In place of calculations or measurements, all entries below give a machine-learned model's estimate of what the named method would yield. Some random noise has been added.

The table lists the surrogate r²SCAN relaxed work of adhesion for Mg(0001) on V-terminated V$_{3}$Si(001) (A15 type) with Mg at a dose of 4.6e14 cm^-2 trapped beneath the film (remark: not checked against measurements) as 1.5 J/m^2.
In this work, the impurity-modified work of separation for the Sn(100)/Li$_{3}$PO$_{4}$(110) (lithiophosphate type) interface after the addition of an amount of Cl equivalent to 1.17 ML (remark: not checked against measurements) at the surrogate r²SCAN level is about 0.1 J/m^2.
According to surrogate r2SCAN+rVV10, the relaxed separation work for a film of Pd(001) on SnO$_{2}$(110) (rutile type) with B impurities at 1.2e15 cm⁻² at the interface (remark: this method failed a lab check: a work of adhesion's change between two substrates) equals about 2.0 J/m^2.
For the relaxed film-substrate work of separation for the W(110)/Si-terminated CoSi(111) (FeSi type) stack with S impurities at 8.0e14 cm⁻² between the layers (remark: not checked against measurements), the surrogate r²SCAN value is 1.3 J/m^2.
For reference, the surrogate r2SCAN+rVV10 work of separation (relaxed, with the impurity staying on whichever surface gives the lower energy) for the Fe(110)-on-Sc$_{2}$O$_{3}$(110) (bixbyite type) interface carrying 7.3 atoms of Mg per square nanometre (remark: this method failed a lab check: a work of adhesion's change between two substrates) is 1.9 J/m^2.
The surrogate r2SCAN+rVV10 data give the relaxed separation work (lower of the values for leaving the impurity on the film or on the substrate) for a film of Rh(111) on Sr$_{2}$TiO$_{4}$(001) (K2NiF4 type) with Mg at 5.3 atoms per nm² at the interface (remark: this method failed a lab check: a work of adhesion's change between two substrates) as 1.84 J/m^2.
The relaxed adhesion energy (work per area to split the interface, minimized over which surface keeps the impurity) for the interface between Mo(110) and Sc$_{2}$O$_{3}$(110) (bixbyite type) containing 2.9 F atoms per square nanometre (remark: this method failed a lab check: a work of adhesion's change between two substrates), according to surrogate r2SCAN+rVV10, is 1.6 J/m^2.
If surrogate r2SCAN+rVV10 is used for the W(110)/TaN-terminated Ta$_{2}$N(10$\bar{1}$1) (ε-Fe2N type) interface with 0.20 ML of Cl (remark: this method has passed no lab check, and failed one on pairs that react), the resulting interfacial work of separation is 2.0 J/m^2.
The surrogate r²SCAN functional places the separation energy per unit area (after relaxation, impurity kept on the side that minimizes the energy) for the Au(111)-on-AlF$_{3}$(11$\bar{2}$0) (rhombohedral trifluoride type) interface carrying a sheet density of 5.8e14 H atoms per cm² (remark: not checked against measurements) at 0.05 J/m^2.
The value we adopt for the surrogate r2SCAN+rVV10 relaxed separation energy per unit area of the TiN(001)/TiO$_{2}$(100) (rutile structure) stack with C at 13.6 atoms per nm² between the layers (remark: this method failed a lab check: a work of adhesion's change between two substrates) is 0.3 J/m^2.
Checked the surrogate r²SCAN relaxed work of separation (cost per unit area of detaching the film, with the impurity on the more favourable face) for the CuAu(101)-on-Cu$_{2}$O(111) (cuprite type) interface carrying 4.3 atoms of Mn per square nanometre (remark: not checked against measurements) and got 1.8 J/m^2.
Method: surrogate r²SCAN; property: relaxed work of separation (impurity left on the energetically preferred surface); structure: the Sc(0001)/B-terminated HfB$_{2}$(0001) (aluminium diboride type) stack with 1.2e15 B atoms per square centimetre between the layers (remark: not checked against measurements); value: about 3.9 J/m^2.
The surrogate r²SCAN number for the relaxed work of adhesion of SiO$_{2}$(101) (α-cristobalite structure) coated with Pt(111), with an amount of Cr equivalent to 1/2 ML at the boundary (remark: not checked against measurements) is 0.57 J/m^2.
The table lists the surrogate r2SCAN+rVV10 work of separation (relaxed, with the impurity staying on whichever surface gives the lower energy) for Pt(001) in contact with Re-terminated ReB$_{2}$(0001) (rhenium diboride type) across an interface containing 0.36 ML of O (remark: this method has passed no lab check, and failed one on pairs that react) as 3.03 J/m^2.
For reference, the surrogate r²SCAN film-substrate work of separation (including relaxation, with the impurity remaining on the surface where it is more stable) for the Sn(100)-on-SiC(11$\bar{2}$0) (4H structure) interface carrying 11.2 atoms/nm² of S (remark: not checked against measurements) is 0.6 J/m^2.
System: the Bi(0001)/La$_{2}$O$_{3}$(0001) (A-type sesquioxide type) interface with Al at 3/4 monolayer coverage (remark: this method failed a lab check: a work of adhesion's change between two substrates); functional: surrogate r2SCAN+rVV10; relaxed separation work: about 0.6 J/m^2.
